# Learned estimates of DFT results for real and hypothetical materials (not simulated directly)

Formula	Space group	Method	Highest plasma frequency [eV]
Ba6CdInAu4	R3m	ML-r2SCAN meta-GGA	2.5
Zn12VAl3	Pmmm	ML-r2SCAN meta-GGA	5.0
La2SnSe	Cmcm	ML-r2SCAN meta-GGA	3.1
CeCo2Al5	Immm	ML-r2SCAN meta-GGA	3.9
Ca3V2S7	I4/mmm	ML-r²SCAN+rVV10	2.4
Mg8V6Ga3RuPt5	R-3	ML-r2SCAN meta-GGA	2.1
Pt6CoGa2	P-62m	ML-r2SCAN meta-GGA	4.5
ScMg2Si2	P4/mbm	ML-r2SCAN meta-GGA	4.3
Zn10Cu2AgRh12Au2	Immm	ML-r2SCAN meta-GGA	5.1
BiIn6Se3S2	C2/m	ML-r2SCAN meta-GGA	4.0
CuZrP2Se6	C2	ML-r²SCAN+rVV10	2.0
Pd2AuGa	P4/mmm	ML-r2SCAN meta-GGA	4.7
Ca2Mg2Sb	Cmmm	ML-r²SCAN+rVV10	4.4
Ga8NbCr2	P63/mmc	ML-r2SCAN meta-GGA	3.0
Sc4Pt2Rh3	C2/m	ML-r2SCAN meta-GGA	4.1
Ca3ZnGa	Cmcm	ML-r2SCAN meta-GGA	4.1
MgSc4NbAlPd	R3m	ML-r2SCAN meta-GGA	2.2
Y3MgAg4	P4/mmm	ML-r2SCAN meta-GGA	4.7
ordered Zn0.75Mg0.25Cu3	P4/mmm	ML-r2SCAN meta-GGA	8.5
TaSbAsPd9	P4/mmm	ML-r2SCAN meta-GGA	3.5
La2S4CuSb3	P-4m2	ML-r2SCAN meta-GGA	4.2
VPd3Pt3	P-42_1m	ML-r2SCAN meta-GGA	4.2
AlCr2Au	P4/mmm	ML-r2SCAN meta-GGA	4.2
BiNi4Te8	C2/m	ML-r2SCAN meta-GGA	3.4
Bi2Rh2Sn	C2/c	ML-r2SCAN meta-GGA	3.5
Ca2InSb3As4	P3m1	ML-r2SCAN meta-GGA	1.6
Fe5TiRh2	P4/mmm	ML-r2SCAN meta-GGA	4.2
Ba2Ga4ZnGe3	P-4m2	ML-r2SCAN meta-GGA	5.6
Mg2TiZnSn4Pd2Pt2	P4mm	ML-r2SCAN meta-GGA	4.4
MnSi3Y	C2/c	ML-r2SCAN meta-GGA	2.3
PaCoC	P4_2/mmc	ML-r2SCAN meta-GGA	2.0
Ti2CrCu4Ge4	R-3	ML-r2SCAN meta-GGA	2.5